crystal	space group	functional	transport spin polarisation [%]
Ta₂VSe₂Sn₄	No. 160	ML-r2SCAN+rVV10	-10
La₂NiPt₄Sn₃	No. 115	ML-r2SCAN meta-GGA	18